At the ML-r²SCAN level, (La,Na)O_x-inserted amorphous SiO2/HfO2 (inserted cations: 50% La, 50% Na) (remark: a learned potential made the glass; this method failed a lab check; the HfO2 is largely crystalline) shows a V_th shift of -1.20 V.